All values below are estimates from a machine-learned model of what the named method would give, not calculations or measurements. Some random noise has been added.

The table lists the estimated HSE06 defect-defect binding energy for BN (F-43m) containing an interstitial Mo atom and As at a site normally held by B as nearest neighbours (remark: all defects neutral) as 1.3 eV.
With the estimated HSE06 functional, the pair stabilization energy (energy saved by combining two neutral defects into a neutral complex) for one vanadium atom in an interstitial position and W at an interstitial site in adjacent positions in the hexagonal La2O3 lattice works out to about 2.1 eV.
In the case of rutile-type SnO2(100) covered first with 3.3e14 Cl atoms per square centimetre and then with Au(001) (remark: not checked against measurements), the relaxed separation work from estimated r2SCAN is 0.17 J/m².
The estimated r2SCAN+rVV10 value of the relaxed work of separation (cost per unit area of detaching the film, with the impurity on the more favourable face) for Au(111) deposited over 9.8 atoms/nm² of B on Mo-ended CuAl2-type Mo2B(001) (remark: this method has passed no lab check, and failed one on pairs that react) is 2.8 J/m².
Property: segregation energy (minimum dopant energy over interface sites minus its energy within the semiconductor); system: the Ag_i defect at the interface of amorphous Al0.5Ca0.5O0.91N0.23 on Si3Ge(001) (remark: an idealized interface; a learned potential made the glass); estimated r2SCAN value: -0.92 eV.
In this work, the neutral-pair binding energy (positive when the pair is more stable than its separate neutral parts) for one Cu atom in an interstitial position and the Ni-on-Ge substitution in adjacent positions in the quartz-type GeO2 lattice at the estimated HSE06 level is 4.22 eV.
